Surrogate-model predictions for real and hypothetical materials

According to ML-r²SCAN+rVV10, amorphous Al83P12Ge5 oxide (remark: a learned potential made the glass) has a density of 3.2 g/cm³. According to ML-r²SCAN, Ni3SnO (Pm-3m, cubic) has a shear modulus of 44 GPa. According to ML-r²SCAN+rVV10 with HSE06 band edges, P41212 Ti5Si4(100) on F-43m CdSe(110) (remark: this method failed a lab check) has an electron barrier of -0.2 eV. According to ML-r²SCAN+rVV10, Ni(111) on a MnP-type PtSi(011) substrate (remark: this method failed a lab check) has a work of separation of 3.4 J/m². According to ML-r²SCAN, Sr6Au5As (Immm, orthorhombic) has a predicted band gap of 0.0 eV. At the ML-HSE06 on a learned potential's paths level, Na vacancy (V_Na) diffusion in NaTa3O8 (C2/c, monoclinic) (ion charge: 1, path: the easiest) shows a migration barrier of 1.5 eV. According to ML-r²SCAN+rVV10, bilayer MnI2 (remark: this method failed a lab check) has a work of separation of 0.20 J/m². According to ML-r²SCAN on a learned potential's paths, Mo migration by the vacancy mechanism in RbBiMo2O8 (P-3m1) (charge: 2, path: the easiest) has a migration barrier of 1.9 eV. According to ML-r²SCAN+rVV10, OP2 (Pnma, orthorhombic) has a predicted band gap of 0.9 eV. According to ML-r²SCAN+rVV10, BaSe6 (Pbca) has an energy of formation of -0.6 eV per atom. At the ML-r²SCAN+U+rVV10 level, KNaFe4Te16 (P-1) shows a hole mass of 2.1 m_e. According to ML-r²SCAN+rVV10 with HSE06 band edges, the point defect Pm_Cd in MgCd2Se2S (Cmc21, orthorhombic) (remark: further charges may be stable; 4f levels left out) has a transition level above valence band (+1/0) of 2.5 eV. At the ML-r²SCAN+rVV10 level, Na3TlF6 (P31c, trigonal) shows a mean electron mass of 0.8 electron masses. At the ML-r²SCAN+rVV10 with HSE06 band edges level, the CoPt(001)/BaO(100) interface (remark: this method failed a lab check) shows an electron barrier of 0.9 eV. At the ML-r²SCAN on a learned potential's paths level, Zn vacancy (V_Zn) diffusion in WZn3 (P63/mmc, hexagonal) (path: the easiest) shows a migration barrier of 0.7 eV. At the ML-r²SCAN level, LiPu2ZrSe6 (P-31m) shows an energy of formation of -1.7 eV per atom. At the ML-r²SCAN+rVV10 level, TbGa2AlSe6 (C2/c, monoclinic) shows a hole mass of 0.9 m_e. At the ML-r²SCAN level, the neutral point defect V_S in Bi3Ga5S12 (C2/m, monoclinic) (S-rich) shows a defect formation energy of 1.8 eV. According to ML-r²SCAN+rVV10, amorphous Ba32B26Al26Si16 oxide (remark: a learned potential made the glass) has a Young's modulus of 51 GPa. At the ML-r²SCAN with HSE06 band edges level, VNi2 on O-terminated diamond(001) (remark: this method failed a lab check) shows an electron barrier of 3.1 eV. At the ML-r²SCAN+rVV10 level, a-Hf0.88Ba0.12O1.88 (remark: a learned potential made the glass) shows a density of 8.8 g/cm³. According to ML-r²SCAN+rVV10, a ZrIr3(110)/Te(10-10) junction (remark: this method failed a lab check) has a work of separation of 3.2 J/m². At the ML-r²SCAN level, Hf7TiO16 (P-1) shows a shear modulus of 93 GPa. At the ML-r²SCAN level, Ir3Tl on amorphous HfO2 (remark: a learned potential made the glass) shows a unrelaxed work of separation of 0.6 J/m².